Estimates, from a fitted model

For each compound: ML-estimated band gap energy [electron volts]; ML-estimated energy of formation [eV per atom]; ML-estimated highest zone-center phonon frequency [meV]; ML-estimated thermal conductivity λ [W/(m K)]; ML-estimated melting point [K]
Cs₂NiGe₃S₈ [P2₁/c], 2.3, -0.80, 59, 0.94, 1000
La3NdS6, 2.3, -2.43, 40, 1.36, 2000
Ba0.98Sr0.02TiO3, 3.2, -3.45, 69, 4.06, 1900
NaIn₀.₉₈Al₀.₀₂Se₂, 2.7, -0.97, 28, 1.28, 1100
BaCdGeS₄ [Ama2], 3.3, -1.20, 52, 1.09, 1300
LiCdAuO3, 2.3, -1.08, 77, 2.94, 1200
CsZr₀.₄₄W₁.₅₆O₆, 3.5, -2.52, 120, 1.41, 1400
BiCl₀.₀₁I₂.₉₉ [R-3], 1.8, -0.39, 19, 0.476, 670
Hg₀.₉₇Cl₀.₀₃I, 2.4, -0.32, 25, 0.439, 510
K₀.₈₅Rb₀.₁₅GdTe₂, 2.2, -1.58, 19, 1.34, 1500
Sn₀.₄₂Ge₀.₅₈Se, 1.0, -0.38, 27, 0.90, 860
HoIn₀.₄Sc₀.₆O₃, 4.8, -3.51, 83, 3.82, 2400
Cs₄HgSe₃.₉₂S₀.₀₈HO₀.₅, 1.8, -0.97, 130, 0.339, 740
ZnSi₄N₆, 5.0, -1.15, 130, 17.4, 2000
Cs₂Ti₀.₇₈Sn₀.₂₂I₆ [Fm-3m], 0.9, -1.26, 27, 0.344, 770
Bi₀.₉Sb₁.₁Te₂S, 0.30, -0.19, 25, 0.76, 900
Cu0.85Tl0.15GaTe2, 1.1, -0.36, 26, 2.85, 1000
RbIn₃O₅, 3.0, -1.88, 81, 4.26, 1700
Ga₂Se₀.₀₆S₂.₉₄ [Cc], 3.0, -1.04, 50, 2.38, 1400
CsCuSiO₃, 3.4, -2.25, 130, 1.27, 1100
CaMnH9, 2.8, -0.15, 260, 2.85, 690
Rb₂Sn₀.₉₁In₀.₀₉I₅.₉₁, 1.3, -1.01, 22, 0.404, 670
KSnN, 1.4, -0.22, 70, 3.51, 970
SbB₀.₃In₀.₇, 0.31, 0.05, 64, 4.15, 820
SnH5CI2.72Br0.28N2, 1.6, -0.30, 350, 1.12, 530
NaY₀.₉₄La₀.₀₆S₂, 3.9, -2.12, 35, 3.32, 1800
Cs₃Bi(AsS₄)₂ [C2/c], 1.8, -0.71, 57, 0.56, 800
K₂SrSiSe₄, 3.3, -1.45, 54, 0.94, 1200
SrSi₃Ag₂H₆S₅, 2.9, -0.48, 230, 0.89, 700
In₀.₀₈Ga₁.₉₂CuSe₄, 1.5, -0.64, 32, 2.70, 1200
Ba₂SrMoS₆, 1.6, -1.68, 58, 0.77, 1500
Cr₅Ti₄H₆N₂₀, 1.6, -0.50, 260, 4.81, 1000